# Learned estimates of DFT results for materials that may not exist

## Ca2FeB2O6 (C2/m, #12), temp. 300 K
ML-r²SCAN+U results
lattice thermal conductivity κ_l in the absence of isotopic disorder: 3 W/(m K)

## Ga4SnSb2Te (I-4), temperature: 300
ML-DFT (r2SCAN) results
isotope-pure κ_ph at room temperature, averaged over directions (BTE, r2SCAN): 13 W/(m K)

## Ga6Ge2BPC8 (P-1, #2)
ML-r²SCAN+rVV10 results
isotope-pure κ_ph at room temperature, averaged over directions (BTE, r2SCAN): 44 W/(m K)

## LiNbMoO6 (Pbcn), temperature: 300
ML-DFT (r2SCAN) results
isotope-pure κ_ph at room temperature, averaged over directions (BTE, r2SCAN): 2.1 W/(m K)

## SnAg2RaS4 (P3121, #152), temp. 300 K
ML-DFT (r2SCAN) results
lattice thermal conductivity κ_l in the absence of isotopic disorder: 0.6 W/(m K)

## VSe4 (C2/c, #15), temp. 300 K
ML-r²SCAN+rVV10 results
lattice thermal conductivity κ_l in the absence of isotopic disorder: 3.1 W/(m K)

## C14H11EuN2O11 (P-1, #2), temp. 300 K
ML-r²SCAN+rVV10 results
lattice thermal conductivity κ_l in the absence of isotopic disorder: 1.7 W/(m K)

## Ag16HgZn7Si8Se32 (I-4), at 300 K
ML-r²SCAN+rVV10 results
lattice thermal conductivity κ_l in the absence of isotopic disorder: 0.4 W/(m K)